Estimates, from a fitted model

Columns: ML-estimated E_g [electronvolts]; ML-estimated shear modulus [GPa]; ML-estimated formation enthalpy [eV atom⁻¹]
CsYS2 3.89 27.7 -2.17
Na2V4S11 0.78 16.3 -0.94
Ga2SbS 1.05 26.1 -0.53
NaGaSe2 2.93 14.1 -1.02
Co0.4Mn0.6TaNO2 1.79 83 -1.98
BiOBr0.19Cl0.81 3.09 27.4 -1.33
orthorhombic TlAsS3 (space group Immm, no. 71) 1.98 11.2 -0.20
Na3VSe2O2 (space group I-43m) 2.01 11.4 -1.64
BiNaS1.63Se0.37 0.93 22.2 -0.76
Na2Al2SnS6 2.87 11.8 -1.17
cubic Sr0.8Ba0.2O (space group Fm-3m, no. 225) 4.93 52 -3.01
hexagonal WS1.97As0.03 (space group P63/mmc, no. 194) 2.01 42.1 -0.87
Li3Bi0.95Sb0.05 0.66 22.1 -0.60
MnS0.75Se0.25 2.98 19.8 -0.96
KS3I 2.32 6.7 -0.54
hexagonal Zn0.71Mg0.29Te (space group P63mc, no. 186) 2.54 18.8 -0.73
BSb0.3P0.7O3 4.60 19.7 -2.29
Gd2Mg2SiS7 3.18 30.4 -1.78
hexagonal Al0.94In0.06N (space group P63mc, no. 186) 5.31 120 -1.53
cubic Cu2TeO4I2 (space group Fm-3m, no. 225) 1.90 16.3 -0.77
BaNaLa5O9 4.86 49.0 -3.44
CdNbNO2 2.32 66 -1.69
Ca6(CoO3)5 0.89 54 -2.13
Ba6Al4La14Te33 1.38 20.4 -1.68